| formula | functional | density ρ [g/cm³] |
|---|---|---|
| amorphous Si17Ge9Se74 | an ML model of a learned potential | 3.45 |
| Si16.9Mg14Y8Ti3.4O39.8N17.9 glass | an ML model of a learned potential | 3.46 |
| Y18.2Ge12.5Al9.7O44.6N14.9 glass | an ML model of a learned potential | 4.44 |
| Si30.3Ti5.4O50.2N14.1 glass | an ML model of a learned potential | 2.57 |
| amorphous Ge28Se36Te36 | an ML model of a learned potential | 4.66 |
| amorphous Si23S73Se4 | an ML model of a learned potential | 1.82 |
| Y15.6Si13.2La11.2O47.5N12.6 glass | an ML model of a learned potential | 4.89 |
| amorphous Ge57Si11Se32 | an ML model of a learned potential | 4.47 |